Approximate values from a learned model for real and hypothetical materials:

[ML-DFT (r2SCAN)] lutetium orthotantalate [C2/c, no. 15]: summed IR intensity ΣI_IR = 5778 km/mol
[ML-r²SCAN+rVV10 and r²SCAN] Na2CdOF2 [I4/mmm, no. 139]: summed IR intensity ΣI_IR = 1465 km/mol
[ML-r²SCAN+U] GeVO4 [I-4, no. 82]: summed IR intensity ΣI_IR = 5882 km/mol
[ML-DFT (r2SCAN)] Zr2N2S [Immm, no. 71]: summed IR intensity ΣI_IR = 9981 km/mol
[ML-DFT (r2SCAN)] C7H16N2O4S [P-1, no. 2]: summed IR intensity ΣI_IR = 11130 km/mol
[ML-DFT (r2SCAN)] Ag3SI [R3]: summed IR intensity ΣI_IR = 558 km/mol
[ML-DFT (r2SCAN)] perovskite calcium metastannate: summed IR intensity ΣI_IR = 3748 km/mol
[ML-r²SCAN+U and HSE06] strontium cobalt vanadium oxide (Sr2CoVO6) [Pbcn, no. 60]: summed IR intensity ΣI_IR = 14197 km/mol